Surrogate-model predictions for possibly hypothetical materials (not first-principles results).

formula, symmetry, system, theory, antisite pair formation energy (nearby sites) [eV]
strontium cobalt zinc oxide Sr9Co2Zn4O14, "C2/m, No. 12", "Co_Zn + Zn_Co antisite pair, charge: 0", ML-r²SCAN, 0.56
CaPdSb2, P4/nmm, "Pd and Sb on each other's sites, charge: 0", ML-r2SCAN+rVV10, 1.90
neptunium technetium silicide Np2Tc3Si4, "P21/c, No. 14", "Tc_Np + Np_Tc antisite pair, charge: 0", ML-r²SCAN, 2.82
Mg4Sb2O, "I4/mmm, No. 139", "Mg_Sb + Sb_Mg antisite pair, charge: 0", ML-r2SCAN+rVV10, 5.49
cerium titanium oxide CeTi3O8, "P-1, No. 2", "Ce_Ti + Ti_Ce antisite pair, charge: 0", ML-r²SCAN, 0.75
Ca4Cu2SiGe3O14, "R3, No. 146", "Cu_Ge + Ge_Cu antisite pair, charge: 0", ML-r²SCAN, 1.76
strontium palladium sulfide SrPd3S4, "Pm-3n, No. 223", "Pd_Sr + Sr_Pd antisite pair, charge: 0", ML-r²SCAN, 3.66
BaAg2Al9 intermetallic, "P6/mmm, No. 191", "Al_Ag + Ag_Al antisite pair, charge: 0", ML-r²SCAN, 0.51
aluminum arsenate, "P-1, No. 2", "As_Al + Al_As antisite pair, charge: 0", ML-r2SCAN+U, 2.87
titanium indium nitride Ti6InN4, "Cmcm, No. 63", "In_Ti + Ti_In antisite pair, charge: 0", ML-r²SCAN, 3.78
Ir3SbS6, "P21/m, No. 11", "Ir_Sb + Sb_Ir antisite pair, charge: 0", ML-r2SCAN+rVV10, 2.95
copper manganese tin sulfide, "I-42m, No. 121", "Cu_Mn + Mn_Cu antisite pair, charge: 0", ML-r²SCAN, 0.21
zirconium molybdenum carbide Zr7Mo5C12, "P-62m, No. 189", "Zr_Mo + Mo_Zr antisite pair, charge: 0", ML-r²SCAN, 1.46
V4InNi4Pt4 intermetallic, "P-4m2, No. 115", "In–V antisite pair, charge: 0", ML-r²SCAN, 0.40
Cd7Te6S, "R3m, No. 160", "Cd_Te + Te_Cd antisite pair, charge: 0", ML-r2SCAN+rVV10, 3.36
Ba3Rh4Sn13 intermetallic, "Pm-3n, No. 223", "Sn_Ba + Ba_Sn antisite pair, charge: 0", ML-r²SCAN, 1.12
magnesium tungsten nitride MgW3N6, "R3m, No. 160", "Mg_W + W_Mg antisite pair, charge: 0", ML-r²SCAN, 3.00
Li3Gd2HoMo6O24, "P2/c, No. 13", "Gd_Li + Li_Gd antisite pair, charge: 0", ML-r²SCAN, 1.50
IrCuSn2 intermetallic, "P-3m1, No. 164", "Cu_Ir + Ir_Cu antisite pair, charge: 0", ML-r²SCAN, 0.66
TiRhAu2 intermetallic, "P4/nmm, No. 129", "Ti_Au + Au_Ti antisite pair, charge: 0", ML-r²SCAN, 1.48
niobium nitride Nb2N3, "P-4m2, No. 115", "Nb_N + N_Nb antisite pair, charge: 0", ML-r²SCAN, 9.92
IrIn2 intermetallic, "Fddd, No. 70", "In_Ir + Ir_In antisite pair, charge: 0", ML-r²SCAN, 1.88
PbZnO2(OH)2, "P21/c, No. 14", "Zn_Pb + Pb_Zn antisite pair, charge: 0", ML-r²SCAN, 1.09
Nb6V3Ni11Sn9Ir18, "Fmmm, No. 69", "Ni_Ir + Ir_Ni antisite pair, charge: 0", ML-r²SCAN, -0.26